Surrogate-model predictions

estimated r²SCAN+rVV10 gives cubic Si(111) with a rhombohedral SnSb2Te4(0001) overlayer an ideal work of separation (W_sep) of 1.06 J m⁻².

estimated r²SCAN+rVV10 gives cubic PbSe(111) with a β-Mo2N(100) overlayer (remark: this method failed a lab check: work of separation) an ideal work of separation (W_sep) of 1 J m⁻².

estimated r²SCAN+rVV10 gives D022 NbGa3(101) with a tetragonal ZrS(001) overlayer an ideal work of separation (W_sep) of 1.11 J m⁻².

estimated r²SCAN+rVV10 gives CuZn(110) on Ni2B(112) (CuAl2 structure) (remark: this method has passed no lab check, and failed one on pairs that react) a separation work of 3.39 J m⁻².

estimated r²SCAN+rVV10 predicts that hexagonal BaAg5(10-10) with an orthorhombic ZrGe2(010) overlayer has an ideal work of separation (W_sep) of 1.76 J m⁻².

estimated r²SCAN+rVV10 gives Fm-3m CoO(100) on I-42m Cu2HgSiTe4(001) an ideal work of separation (W_sep) of 0.88 J m⁻².

estimated r²SCAN+rVV10 gives P63/mmc Ti2InN(0001) on Fm-3m HgPo(100) an ideal work of separation (W_sep) of 3.29 J m⁻².

estimated r²SCAN+rVV10 gives antifluorite K2Te(111) with an orthorhombic CrB(010) overlayer (remark: this method failed a lab check: work of separation) an ideal work of separation (W_sep) of 0.47 J m⁻².

estimated r²SCAN+rVV10 gives cubic Ge(100) with a cubic LuS(100) overlayer (remark: this method failed a lab check: work of separation) an ideal work of separation (W_sep) of 1.46 J m⁻².

estimated r²SCAN+rVV10 gives cubic LaCd(110) with a TaN(10-11) [P-62m] overlayer an ideal work of separation (W_sep) of 2.77 J m⁻².

estimated r²SCAN+rVV10 gives tetragonal TeO2(101) with a layered antiperovskite Na4OI2(001) overlayer an ideal work of separation (W_sep) of 0.43 J m⁻².

estimated r²SCAN+rVV10 predicts that B2 VTc(110) with a fcc Cu(111) overlayer has an ideal work of separation (W_sep) of 3.99 J m⁻².

estimated r²SCAN+rVV10 gives bcc Ta(110) with a bcc Mo(100) overlayer an ideal work of separation (W_sep) of 4.86 J m⁻².

estimated r²SCAN+rVV10 predicts that P4/nmm WO3(001) on Pbca PdS2(001) has an ideal work of separation (W_sep) of 0.3 J m⁻².

estimated r²SCAN+rVV10 predicts that Im-3m Mo(110) on Cmcm Sr2Ta2O7(010) (remark: this method failed a lab check: work of separation) has an ideal work of separation (W_sep) of 1.14 J m⁻².

estimated r²SCAN+rVV10 gives tetragonal InGaAs2(100) [zincblende (110)] with a tetragonal NbP(001) overlayer (remark: this method failed a lab check: work of separation) an ideal work of separation (W_sep) of 2.77 J m⁻².